tetragonal La₂Cu₃SAl₄ (P-4m2)
functional: ML-r2SCAN meta-GGA
plasmonic quality −ε1/ε2 at 633 nm: 0.08

Sr2TiAg3 (Cm)
functional: ML-r2SCAN meta-GGA
plasmonic quality −ε1/ε2 at 633 nm: 0.32

trigonal Ca₄Ag₃Rh₂ (P-3m1)
functional: ML-r2SCAN meta-GGA
plasmonic quality −ε1/ε2 at 633 nm: 0.61

orthorhombic ThZr₂O₃ (Immm)
functional: ML-r2SCAN meta-GGA
plasmonic quality −ε1/ε2 at 633 nm: 0.09